Estimates, from a fitted model

compound | ML-estimated Young's modulus [GPa]
N0.85O0.15 (No. 229), 11
Co2SrGd2O7, 200
TiMnP, 270
Mn3Hg2, 90
Zr0.26Ti0.39Ta0.11V0.24C (No. 225), 440
WFe2B4, 420
TiPV, 280
CaB4H20N2, 19
ZrZnTaNbHfC5, 350
SrHfS2.8O0.2 (No. 62), 100
Ni2Cr3, 230
Rb3Sb7, 17
NiN0.176C0.704, 220
Rh3Cr, 350
MoFe2La4, 41
Nb2.98Fe0.02Si, 240